Output of a DFT surrogate for possibly hypothetical materials (not calculations):

When CaNiSr₄ (space group Cmcm, No. 63) is calculated with ML-r2SCAN, the reflectance (550 nm) is 62 %.